crystal, space group, method, result
LaRhB2O6, R-3, ML-DFT-r2SCAN, predicted least direct gap slope with log volume -2.64 eV
Gd6VFe2B4, Fmm2, ML-DFT-r2SCAN, interband ε2 (0.5 eV) 49
WGdO3, Cc, ML-r²SCAN+U, volume 13.4 Å³ per atom
AlCo5Si2, P4/mmm, ML-DFT-r2SCAN, mean sound speed 4.45 km/s
Cr4Y, P4/mbm, ML-DFT-r2SCAN, universal anisotropy index 0.228
Sr3GeIn3Si2, P-62m, ML-DFT-r2SCAN, cohesive energy with spin-orbit coupling 3.25 eV/atom
Ni7Cu3, C2/m, ML-DFT-r2SCAN, spin polarisation of current 56 %
CuCO2N3, Pbcm, ML-DFT-r2SCAN, distance to the next conduction band 0.02 eV
CrTiHfLaF14, P21, ML-DFT-HSE06, reflectance below the gap 0.0428
PbPd4Sc2Ge, P4/mmm, ML-DFT-r2SCAN, interband ε2 (1 eV) 26.6
SrSbS2F, P1, ML-DFT-HSE06, predicted least direct gap 1.77 eV
Ni7Pd4Ge6, Im-3m, ML-DFT-r2SCAN, cohesive energy 4.53 eV/atom